Estimated by a model fitted to DFT

Calculations on a hafnium atom occupying a zinc lattice site complexed with manganese in an interstitial position in zinc blende ZnS (space group F-43m, #216) with ML-predicted HSE06 (remark: shallow levels aren't counted) yield a (+/0) charge transition level above the VBM of 2.74 eV.